Rough figures, taken from calculations and perturbed at random.

At the approximate DFT-HSE06 level, the transition level above valence band (+2/+1) for B on Mg's site next to Ti on Mg's site in MgO (Fm-3m) (remark: B_Mg–Ti_Mg can rearrange into a lower defect) is 5.11 eV.
Our approximate DFT-r2SCAN estimate of the transition level above valence band (+1/0) for B on Si's site next to Ge on Si's site in α-quartz SiO2 (P3221) is about -0.47 eV.
With the approximate DFT-HSE06 functional, the transition level above valence band (0/-2) for a V_Sc-Hᵢ pair in cubic scandia works out to about 1.32 eV.
For the transition level above valence band (+1/-1) of interstitial H next to interstitial O in diamond-cubic Ge (Fd-3m) (remark: at or just beyond a band edge in HSE06), approximate DFT-HSE06 yields about 0.74 eV.
If approximate PBE0 is used for Ga on Al's site next to Ge on Al's site in alpha-Al2O3 (R-3c) (remark: some electrons of Ga_Al–Ge_Al(-3) may be the host's own), the resulting transition level above valence band (-1/-3) is 8.28 eV.
For a Pt_Si-Sb_Si pair in diamond cubic silicon, we find the approximate DFT-HSE06 transition level above valence band (0/-1) to be about 1.19 eV.
For the transition level above valence band (+1/0) of Al on Si's site next to Cl on C's site in 4H-SiC (P63mc), approximate DFT-HSE06 yields 2.68 eV.
The predicted transition level above valence band (+1/-1) for a F_O-Si_Ge pair in α-quartz germania (remark: F_O–Si_Ge(-1) has rearranged away from the named sites), using approximate DFT-HSE06, is 4.27 eV.
For Al on Zr's site next to C on O's site in monoclinic ZrO2 (P21/c) (remark: the host may rearrange around Al_Zr–C_O(+5); Al_Zr–C_O(+5) may not be converged), the approximate DFT-HSE06 transition level above valence band (+5/+3) is about 1.54 eV.
For N on O's site next to a vacancy of Zn in InGaZnO4 (P2/m, an ordered alloy) (remark: N_O–v_Zn(+2) can rearrange into a lower defect; the host may rearrange around N_O–v_Zn(+2); the host may rearrange around N_O–v_Zn(+1); N_O–v_Zn can rearrange into a lower defect), approximate PBE0 gives the transition level above valence band (+2/+1) as about 2.0 eV.
The approximate DFT-r2SCAN result for the transition level above valence band (+2/+1) of a Hf_Y-V_O pair in bixbyite yttria is about 2.6 eV.
Approximate DFT-HSE06 predicts the transition level above valence band (-1/-2) for a N_O-N_O pair in sapphire (aluminum oxide) to be 3.9 eV.
